A machine-learned model estimated all of the following values to approximate the stated functional; they are not calculations or measurements. Some random noise has been added.

The predicted interfacial work of separation for Ti-ended Ti5Si3(10-11) (Mn5Si3 structure) coated with Ti(0001), with 6.6e14 atoms/cm² of Cl at the boundary (remark: not checked against measurements), using surrogate r2SCAN, is 1.0 J/m2.
Q: What is the surrogate HSE06 association energy (energy released on pairing, with all species neutral) for F occupying one O site paired with Cu occupying one Mg site at nearest-neighbour distance in MgO? A: 5.56 eV.
For the relaxed film-substrate work of separation for an overlayer of W(110) on Mn5Si3-type Ti5Si3(10-10) with an amount of H equivalent to 0.18 ML at the buried interface (remark: not checked against measurements), the surrogate r2SCAN value is 3.8 J/m².
Next is the 1NN complex of an interstitial H atom with the Cu-on-Si substitution in SiGe (F-43m), where surrogate HSE06 puts the neutral-state binding energy at 1.7 eV.
In this work, the relaxed separation work (lower of the values for leaving the impurity on the film or on the substrate) for the Ag(001)-on-rhombohedral MoB2-type MoB2(10-14) interface carrying an amount of Al equivalent to 3/4 ML (remark: this method has passed no lab check, and failed one on pairs that react) at the surrogate r2SCAN+rVV10 level is 2.5 J/m2.
The short answer is that the surrogate HSE06 incremental binding energy (separate cluster and interstitial minus the combined complex, all neutral) for interstitial Mn bound to the dopant-decorated vacancy Bi4V in silicon is 0.7 eV.
We report the surrogate r2SCAN+rVV10 impurity-modified work of separation for MoSi2(001) (molybdenum disilicide structure) coated with Pb(111), with N impurities at 1.4e15 cm⁻² at the boundary (remark: this method has passed no lab check, and failed one on pairs that react) as 0.9 J/m².
Based on surrogate HSE06, the neutral-state binding energy for substitutional Ba on the La site and Zr at an interstitial site on neighbouring sites in La2O3 (P-3m1) is estimated at 4.41 eV.
For interstitial Zn added to a complex of one vacancy and four Sn on adjoining lattice sites in Si (Fd-3m), the trap binding energy (last interstitial only, all species neutral, positive if trapped) at the surrogate HSE06 level of theory is 1.99 eV.
The association energy (energy released on pairing, with all species neutral) for a pair of adjacent defects in Ge comprising Al occupying one Ge site and a single W interstitial, according to surrogate HSE06, is 1.7 eV.
Going by surrogate r2SCAN+rVV10, the work of adhesion (energy per area to part the interface into relaxed surfaces, leaving the impurity where the energy is lower) for the Ni(111)/ZrO2(101) (tetragonal zirconia structure) boundary decorated with Zr impurities at 4.4e14 cm⁻² (remark: this method failed a lab check: a work of adhesion's change between two substrates) should be 1.6 J/m2.
Method: surrogate r2SCAN; property: dopant segregation energy; structure: substitutional N on the Si site at the interface of Si(110) with an overlayer of CaGe (remark: an idealized interface); value: -2.3 eV.
